1. Ru2B3/β-Ga2O3 (001): ML-r2SCAN with HSE06 band edges (remark: this method failed a lab check) Schottky barrier to the conduction band 0.42 eV
2. (310)-oriented cubic Zr3Ga2S surface (P4_132, No. 213): ML-r2SCAN+rVV10 E_surf 1.82 J/m^2
3. CuGa3Sb2Se2 (P-4m2), neutral Ga vacancy, Ga-rich: ML-DFT (r2SCAN) defect formation enthalpy ΔH_f 1.62 eV
4. monolayer BiOBr on HfTe2: ML-r2SCAN+rVV10 work of separation without relaxation 0.20 J/m^2
5. GdB6 on CdZnTe2(110): ML-DFT (r2SCAN) energy per unit interface area 0.78 J/m^2
6. monoclinic Bi2Mg8O11 (P2, No. 3): ML-r2SCAN+U and HSE06 ε_s 16.8
7. stack with a mixed oxide of cesium (75%) and indium (25%) between amorphous SiO2 and amorphous HfO2: ML-DFT (r2SCAN) (remark: a learned potential made the glass; this method failed a lab check; the HfO2 is largely crystalline) V_th shift -1.819 V
8. junction between In0.6875Al0.3125As0.6875Sb0.3125 and InxAl1−xSb (x = 0.25), coherently strained to (001)-oriented InAs0.8125P0.1875: ML-HSE06+SOC (remark: this method failed a lab check) CBO (In0.25Al0.75Sb relative to In0.6875Al0.3125As0.6875Sb0.3125) 0.78 eV
9. (10-10)-oriented hexagonal Y5CS3 surface (P6_3/mcm, No. 193): ML-RPBE DFT-RPBE adsorption energy E_ads of N -1.83 eV
10. monoclinic Pr7GaV8O32 (C2, No. 5): ML-DFT (r2SCAN) heat of formation -3.13 eV atom⁻¹
11. stack with a mixed oxide of radium (75%) and tantalum (25%) between amorphous SiO2 and amorphous HfO2: ML-DFT (r2SCAN) (remark: a learned potential made the glass; this method failed a lab check; the HfO2 is largely crystalline) V_th shift -0.950 V
12. rhombohedral Bi2Te2Se (R-3m, No. 166), Zn interstitial, in the growth that favours it most: ML-r2SCAN+rVV10 with HSE06 band edges (remark: further charges may be stable) formation energy (E_F = E_g/2) 0.78 eV
13. Fe (110)/ReB2 (11−20) (rhenium diboride type) interface: ML-r2SCAN+rVV10 (remark: this method failed a lab check) work of separation W_sep 5.22 J/m^2
14. hexagonal WRh3 (P-6m2, No. 187): ML-DFT (r2SCAN) average linear thermal expansivity at T = 300 K 8.1 ×10⁻⁶ K⁻¹
15. (10-14)-oriented rhombohedral Pb2SeS surface (R-3m, No. 166): ML-r2SCAN+rVV10 E_vac − E_VBM 4.56 eV
16. Y2O2Te (I4/mmm), interstitial H: an ML model of the study of a defect (r2SCAN+rVV10, against HSE06's band edges) (remark: further charges may be stable) E_f(defect) at E_F = (E_V + E_C)/2 for the most favorable chemical potentials 1.39 eV
17. (110)-oriented pyrite-type FeSe2 surface, from the bulk band edges: ML-hybrid DFT (HSE06) E_vac − E_VBM 6.01 eV
18. amorphous Si0.7Nd0.3O1.85 on monolayer MoS2: ML-r2SCAN with hybrid band edges (remark: a learned potential made the glass; this method failed a lab check; 4f levels left out) CBO (Si0.7Nd0.3O1.85 relative to MoS2) 2.92 eV
19. Tb2SiO5 (P21/c): ML-DFT (r2SCAN) hole effective mass m_h* 4.1 m₀
20. Zr2MoNi (P4/mmm): ML-DFT (r2SCAN) modulus of rigidity 41.4 GPa
21. CrHf on amorphous Al2O3: ML-DFT (r2SCAN) (remark: a learned potential made the glass) ideal work of separation with unrelaxed surfaces 3.48 J/m^2
22. junction between In0.1875Ga0.8125As0.625Sb0.375 and InAs1−xSbx (x = 0.125), coherently strained to (001)-oriented GaSb: ML-HSE06+SOC (remark: this method failed a lab check) VBO (In0.1875Ga0.8125As0.625Sb0.375 relative to InAs0.875Sb0.125) 0.28 eV
23. monoclinic TiTbSe4 (P2_1/m, No. 11): ML-r2SCAN+rVV10 (remark: 4f levels left out) predicted E_gap 0.00 eV
24. rhombohedral Y2Rh3Au (R-3m, No. 166): ML-DFT (r2SCAN) modulus of rigidity 54 GPa